Output of a DFT surrogate (not simulated directly).

a-GaSiOx (Ga:Si = 57:43)
functional: ML-r2SCAN+rVV10
remark: a learned potential made the glass
formation energy per atom (E_form): -2.4 eV per atom

HfNi2Si2 on AlN(0001)
functional: ML-r2SCAN with HSE06 band edges
remark: this method failed a lab check
n-type SBH: 2.4 eV

iron indium oxide (FeInO₃) [Pnma]
functional: ML-HSE
optical dielectric constant: 5.2

Cs2Cu3Ga3Se4 [P-1], (100) surface
functional: ML-r2SCAN+rVV10
VBM depth below vacuum: 3.1 eV